Estimates, from a fitted model

Columns: ML-estimated elastic constant c44 [GPa]; ML-estimated incompressibility [gigapascals]; ML-estimated average volume per atom [Å³/atom]; ML-estimated formation enthalpy [eV/atom]
Sr3CdNb2O9 (Pm-3m), 53 135 13.7 -2.96
ErAsO4, 65 144 12.8 -2.72
Mo5SiB1.9P0.1, 170 277 12.5 -0.42
Cu2HfSi, 94 150 14.2 -0.47
ZnN (Fm-3m), 60 140 10.9 0.18
NiH1.92Na0.08O2, 33.6 56 7.9 -1.16
Ti54Mn23As23, 86 135 15.2 -0.71
MnSiCu2, 93 125 12.3 -0.13
Na0.99Tl0.01F, 26.4 46.5 12.6 -2.96
K3CeBr6 (Fm-3m), 6.0 15.0 38 -2.11
K2Cd2AuF9, 15.4 42.4 15.9 -2.24
Cu0.98Au0.02, 75 142 11.9 -0.01
Ba7Br2F12, 25.1 54 20 -4.00
LaPd2 (Fd-3m), 41.8 108 19.6 -0.85
Ni0.9977Au0.0023, 126 187 10.9 -0.01
Cu2.9492Al0.8906Ge0.0182Be0.142, 81 129 12.4 -0.15
Y0.95Er0.05Fe2 (Fd-3m), 49.6 102 16.6 -0.11
FeCu2Al, 105 131 12.4 -0.13
LuV2B2C, 123 198 10.9 -0.71
Br2CaO10TaY, 34.1 66 14.5 -1.76
Ca2.99Mg0.01Fe1.96Al0.04Si3Se12, 17.2 43.4 25 -1.04
La0.04Gd0.96S1.007O0.015, 35.7 100 22 -2.31
SrBe13, 95 97 10.4 -0.04
RbBaCl3, 6.5 20.9 35 -2.66